ML-r2SCAN+rVV10 with HSE06 band edges gives monolayer MoSSe (Se side down) on TiC(100) (remark: this method failed a lab check) an n-type Schottky barrier of 0.9 eV.